# Surrogate-model predictions for real and hypothetical materials (not first-principles results)

At the ML-r2SCAN meta-GGA level, Ba6YTi3In3O18 (P21) shows a static dielectric constant ε0 of 32.8. At the ML-r2SCAN meta-GGA level, AgCuAl2O4 (P-6m2) shows a static dielectric constant ε0 of 9.5. According to ML-r²SCAN+U and HSE06, KRbNb6FeBr18 (P4/mmm) has a static dielectric constant ε0 of 8.7. At the ML-r²SCAN+U and HSE06 level, Sr2FeTaO6 (C2/m) shows a static dielectric constant ε0 of 39.1. At the ML-r²SCAN+U and HSE06 level, CdCrF5 (C2/c) shows a static dielectric constant ε0 of 6.51. At the ML-r2SCAN meta-GGA level, Y4Ta3AsO16 (P4/mbm) shows a static dielectric constant ε0 of 30.9. According to ML-r²SCAN and r²SCAN+rVV10, K2BaCeS4 (Imma) has a static dielectric constant ε0 of 13.3. At the ML-HSEsol level, PdMgBN3 (Cc) shows a static dielectric constant ε0 of 11.5. At the ML-r²SCAN and r²SCAN+rVV10 level, niobium oxide diiodide (C2) shows a static dielectric constant ε0 of 14.0. At the ML-r2SCAN meta-GGA level, CsYMo2O8 (Pbcn) shows a static dielectric constant ε0 of 8.4. At the ML-r2SCAN meta-GGA level, ZnMoN2 (P63/mmc) shows a static dielectric constant ε0 of 31.5. According to ML-r²SCAN+U and HSE06, Sr4La5BiSO16 (P1) has a static dielectric constant ε0 of 20.1. At the ML-r²SCANh level, trirubidium hydrogen diselenate (C2/c) shows a static dielectric constant ε0 of 6.50. At the ML-r²SCAN and HSE06 level, Sr3La3SbWO14 (Fmm2) shows a static dielectric constant ε0 of 19.9. At the ML-PBEsol+U level, Cu2Si4O9 (P21/c) shows a static dielectric constant ε0 of 5.33. At the ML-r²SCAN and HSE06 level, Ba2CuMoO6 (I4/mmm) shows a static dielectric constant ε0 of 29.2. At the ML-r²SCAN+D4 level, lithium iodide (P4/nmm) shows a static dielectric constant ε0 of 6.27. According to ML-r²SCANh, Cu2MnSnSeS3 (Cm) has a static dielectric constant ε0 of 10.4. According to ML-HSEsol, Mg2HgSe3 (Cmc21) has a static dielectric constant ε0 of 9.3. According to ML-r²SCAN and r²SCAN+rVV10, K3Al2SbSe6 (Cmcm) has a static dielectric constant ε0 of 13.0. According to ML-r²SCAN and r²SCAN+rVV10, Cd4TeSeS2 (I-42m) has a static dielectric constant ε0 of 9.8. According to ML-r²SCANh, Al4C3 (I213) has a static dielectric constant ε0 of 18.3. At the ML-r2SCAN meta-GGA level, Li4NdSiRhS7 (P-1) shows a static dielectric constant ε0 of 14.2. At the ML-r2SCAN meta-GGA level, lutetium oxyhydride (Pnma) shows a static dielectric constant ε0 of 14.5.